| Crystal | Symmetry | Functional | Negative of the ratio of the real to the imaginary part of the permittivity at 633 nm |
|---|---|---|---|
| tetragonal GdCu3In3 | #121 | ML-r2SCAN meta-GGA | 0.15 |